Estimates from a network trained on simulations (not simulated directly).

| Formula | Space group | System | Theory | Migration energy barrier [eV] |
|---|---|---|---|---|
| Sr3RhC3N3 | P63/m | strontium diffusing interstitially, ion charge: 2, path: the easiest | ML-HSE06 on a learned potential's paths | 0.85 |
| orthorhombic VInO4 | - | Va_In migration, ion charge: 3, path: the easiest | ML-HSE06 on a learned potential's paths | 1.95 |
| CaSrSi2P4 | I-4 | silicon diffusing interstitially, ion charge: 2, path: the easiest | ML-r2SCAN on a learned potential's paths | 0.57 |
| Ba2CuO3 | Immm | O migration by the vacancy mechanism, charge: -2, path: the easiest | ML-HSE06 on a learned potential's paths | 1.05 |
| Ni4B4W8C3 | P422 | Va_Ni migration, path: the easiest | ML-r2SCAN on a learned potential's paths | 2.12 |
| In2O | Pn-3m | In migration by the interstitial mechanism, charge: 1, path: the easiest | ML-r2SCAN on a learned potential's paths | 0.21 |
| ZrBaSiO5 | P-1 | barium diffusing interstitially, ion charge: 2, path: the easiest | ML-r2SCAN on a learned potential's paths | 1.18 |
| Sn6Sc2Ca4B3Se10N5 | P21 | Va_Sn migration, ion charge: 3, path: the easiest | ML-HSE06 on a learned potential's paths | 0.97 |
| Ta7DyO19 | P-6c2 | Va_O migration, ion charge: -2, path: the easiest | ML-r2SCAN on a learned potential's paths | 0.59 |
| NiCo4Sc5 | P4/mmm | Va_Co migration, path: the easiest | ML-r2SCAN on a learned potential's paths | 1.70 |
| GaZr2N | P63/mmc | Va_N migration, path: the easiest | ML-r2SCAN on a learned potential's paths | 3.04 |
| CrSrO2 | Cmcm | Va_O migration, ion charge: -2, path: the easiest | ML-HSE06 on a learned potential's paths | 1.18 |
| SrTbAgTe3 | Cmcm | Ag migration by the interstitial mechanism, charge: 1, path: the easiest | ML-r2SCAN+rVV10 on a learned potential's paths | 0.63 |
| MoHf3N6 | R3 | Va_Mo migration, ion charge: 3, path: the easiest | ML-r2SCAN on a learned potential's paths | 3.16 |
| Cu2NbTiGe4 | P4mm | Va_Nb migration, path: the easiest | ML-r2SCAN on a learned potential's paths | 3.10 |
| BiLiSi4O10 | P4/ncc | Bi migration by the vacancy mechanism, charge: 2, path: the easiest | ML-HSE06 on a learned potential's paths | 2.61 |
| ScCuSe2 | Pmm2 | Va_Cu migration, ion charge: 1, path: the easiest | ML-r2SCAN+rVV10 on a learned potential's paths | 0.75 |
| Ga4PtSr2Ge3 | P-4m2 | strontium diffusing interstitially, path: the easiest | ML-r2SCAN on a learned potential's paths | 0.55 |
| Rh3Ni9Y | C2/m | nickel diffusing interstitially, path: the easiest | ML-r2SCAN on a learned potential's paths | 0.52 |
| YSi3 | I4/mmm | Va_Si migration, path: the easiest | ML-r2SCAN on a learned potential's paths | 0.59 |
| Bi5PbBa4 | C2/m | barium diffusing interstitially, path: the easiest | ML-r2SCAN on a learned potential's paths | 0.46 |
| FeCo5Ir6 | P2/m | Co migration by the vacancy mechanism, path: the easiest | ML-r2SCAN on a learned potential's paths | 1.59 |
| AgDyBaTe3 | Cmcm | Va_Ag migration, ion charge: 1, path: the easiest | ML-r2SCAN+rVV10 on a learned potential's paths | 1.42 |
| Hg4O3S | P-43m | Hg migration by the vacancy mechanism, charge: 2, path: the easiest | ML-HSE06 on a learned potential's paths | 0.55 |